Machine-learning estimates, not calculations

cubic Laves phase YPt$_2$(110)/C-type Dy$_2$O$_3$(110) interface by ML-estimated r2SCAN+rVV10 (remark: this method failed a lab check: work of separation) => work of separation 1.92 J/m²
C15 MgCu$_2$(100)/L12 NbRh$_3$(100) interface by ML-estimated r2SCAN+rVV10 => work of separation 3.67 J/m²
orthorhombic Ca$_3$VN$_3$(001)/rhombohedral RbHoO$_2$(10$\bar{1}$1) interface by ML-estimated r2SCAN+rVV10 => work of separation 1.1 J/m²
Fm-3m PbS(100) on P4/nmm BaZrN2(001) by ML-estimated r2SCAN+rVV10 => work of separation 0.96 J/m²
hexagonal Re(0001)/rhombohedral NaHoS$_2$(0001) interface by ML-estimated r2SCAN+rVV10 (remark: this method failed a lab check: work of separation) => work of separation 0.5 J/m²
tetragonal Sn(100)/C49 ZrSi$_2$(021) interface by ML-estimated r2SCAN+rVV10 => work of separation 1.35 J/m²
cubic ScAl$_3$(110)/cubic GeTe(100) interface by ML-estimated r2SCAN+rVV10 (remark: this method failed a lab check: work of separation) => work of separation 1.58 J/m²
orthorhombic Cr$_3$C$_2$(001)/spinel ZnRh$_2$O$_4$(100) interface by ML-estimated r2SCAN+rVV10 (remark: this method failed a lab check: work of separation) => work of separation 4.03 J/m²
rhombohedral Ba$_2$NF(01$\bar{1}$2)/cubic Si(111) interface by ML-estimated r2SCAN+rVV10 => work of separation 0.96 J/m²
cubic LaMg$_2$(100)/cubic BP(100) interface by ML-estimated r2SCAN+rVV10 (remark: this method failed a lab check: work of separation) => work of separation 3.16 J/m²
monoclinic Ni$_3$Sn$_4$(20$\bar{1}$)/AlB2-type ThNi$_2$(0001) interface by ML-estimated r2SCAN+rVV10 => work of separation 3.34 J/m²
antifluorite Rh$_2$P(111)/cubic ZnSe(110) interface by ML-estimated r2SCAN+rVV10 (remark: this method failed a lab check: work of separation) => work of separation 0.93 J/m²
hexagonal Tc(10$\bar{1}$0)/tetragonal MoSi$_2$(001) interface by ML-estimated r2SCAN+rVV10 => work of separation 4.66 J/m²
orthorhombic Zr$_2$Se(110)/cubic FeNi$_3$(110) interface by ML-estimated r2SCAN+rVV10 => work of separation 4.07 J/m²
cubic LaZn(110)/trigonal TiTe$_2$(0001) interface by ML-estimated r2SCAN+rVV10 => work of separation 1.42 J/m²
fcc Au(110)/orthorhombic PtGe(011) interface by ML-estimated r2SCAN+rVV10 => work of separation 2.02 J/m²
cubic HfB$_{12}$(111)/MAX-phase Ti$_2$GaN(0001) interface by ML-estimated r2SCAN+rVV10 => work of separation 8.55 J/m²
P63/mmc Hf3Al3C5(0001) on Pnma LaInO3(100) by ML-estimated r2SCAN+rVV10 (remark: this method failed a lab check: work of separation) => work of separation 3.17 J/m²
trigonal SiTe$_2$(0001)/trigonal GaAsO$_4$(0001) interface by ML-estimated r2SCAN+rVV10 (remark: this method failed a lab check: work of separation) => work of separation 0.4 J/m²
Fm-3m HfN(100) on Pm-3m Na3OCl(110) by ML-estimated r2SCAN+rVV10 (remark: this method failed a lab check: work of separation) => work of separation 0.75 J/m²
CuPd(110) on YAlO3(100) (orthorhombic perovskite structure) by ML-estimated r2SCAN+rVV10 (remark: this method failed a lab check: a work of adhesion's change between two substrates) => work of separation 1.33 J/m²
tetragonal TiGa$_3$(112)/fcc Pd(110) interface by ML-estimated r2SCAN+rVV10 => work of separation 3.95 J/m²
rhombohedral Al$_2$O$_3$(01$\bar{1}$2)/orthorhombic Ag$_2$SiO$_3$(010) interface by ML-estimated r2SCAN+rVV10 => work of separation 1.27 J/m²
Fm-3m NbN(100) on R-3m CuGaO2(01-12) by ML-estimated r2SCAN+rVV10 (remark: this method failed a lab check: work of separation) => work of separation 1.85 J/m²